Approximate values: calculated results with some random noise added.

Within approximate r2SCAN+rVV10 with HSE06 band edges, the conduction band step from phosphorene to SnO for the 2D heterostructure SnO/phosphorene comes to about 1.8 eV.
Going by approximate r2SCAN+rVV10 with HSE06 band edges, the conduction band step from GeI2 to In2Se3-oct for the 2D heterostructure In2Se3-oct/GeI2 should be -1.79 eV.
For PtTeSe on WSe2, approximate r2SCAN+rVV10 with HSE06 band edges gives the conduction band step from WSe2 to PtTeSe as about -0.5 eV.
For the 2D heterostructure HfSSe/WSTe (remark: unreliable, as it has next to no gap), the approximate r2SCAN+rVV10 with HSE06 band edges conduction band step from WSTe to HfSSe is -1.4 eV.
The approximate r2SCAN+rVV10 with HSE06 band edges value of the conduction band step from HfSe2 to HfSe3 for the 2D heterostructure HfSe3/HfSe2 is about 0.2 eV.
Density functional theory with approximate r2SCAN+rVV10 with HSE06 band edges puts the conduction band step from MoSSe to phosphorene for phosphorene on MoSSe at about 0.14 eV.
Approximate r2SCAN+rVV10 with HSE06 band edges predicts the conduction band step from ZrS2 to HfS2 for the 2D heterostructure HfS2/ZrS2 to be about 0.2 eV.
For the 2D heterostructure HfSeS/WTeSe, the conduction band step from WTeSe to HfSeS expected from approximate r2SCAN+rVV10 with HSE06 band edges is -0.65 eV.
For the 2D heterostructure MoTe2/GeSe, approximate r2SCAN+rVV10 with HSE06 band edges gives the conduction band step from GeSe to MoTe2 as -0.5 eV.
In approximate r2SCAN+rVV10 with HSE06 band edges, the conduction band step from PtTe2 to antimonene associated with the 2D heterostructure antimonene/PtTe2 is -0.18 eV.
Evaluating the conduction band step from BiOI to PbI2 for the 2D heterostructure PbI2/BiOI with approximate r2SCAN+rVV10 with HSE06 band edges gives 0.6 eV.
The approximate r2SCAN+rVV10 with HSE06 band edges conduction band step from GaSe to MoS2 for MoS2 on GaSe is -0.29 eV.
Approximate r2SCAN+rVV10 with HSE06 band edges puts the conduction band step from SnS2 to SnSe2 for the 2D heterostructure SnSe2/SnS2 at about -0.6 eV.
The conduction band step from WSi2N4 to MoS2 for MoS2 on WSi2N4, according to approximate r2SCAN+rVV10 with HSE06 band edges, is about -1.2 eV.
Approximate r2SCAN+rVV10 with HSE06 band edges | the 2D heterostructure GaS/Sb2Te3 | conduction band step from Sb2Te3 to GaS | 0.69 eV
For the 2D heterostructure PtTeS/phosphorene (remark: unreliable, as it has next to no gap), the conduction band step from phosphorene to PtTeS at the approximate r2SCAN+rVV10 with HSE06 band edges level of theory is about -1.15 eV.
The approximate r2SCAN+rVV10 with HSE06 band edges value of the conduction band step from SnS2 to BN for the 2D heterostructure BN/SnS2 is 3.54 eV.
For PtSSe on MoS2, approximate r2SCAN+rVV10 with HSE06 band edges gives the conduction band step from MoS2 to PtSSe as about 0.1 eV.
